| Formula | Space group | Theory | Remark | Result |
|---|---|---|---|---|
| Sr0.5Ba0.5TiO3–KTaO3 heterointerface (substrate: KTa0.75Nb0.25O3(001)) | - | an ML model of a dielectric-dependent hybrid+SOC | this method failed a lab check | band offset VBM(Ba0.5Sr0.5TiO3) − VBM(KTaO3) 0.40 eV |
| Ba3Ge2H2O6 | No. 100 | ML-hybrid DFT (HSE06) | - | predicted electronic band gap 5.30 eV |
| In0.6875Al0.3125As0.8125P0.1875–AlSb0.9375As0.0625 heterointerface (substrate: GaAs0.25Sb0.75(001)) | - | ML-HSE06+SOC | this method failed a lab check | band offset VBM(In0.6875Al0.3125As0.8125P0.1875) − VBM(AlAs0.0625Sb0.9375) -0.49 eV |
| As4SeTh5 (103) surface | No. 71 | ML-r²SCAN+rVV10 | - | electron work function 3.02 eV |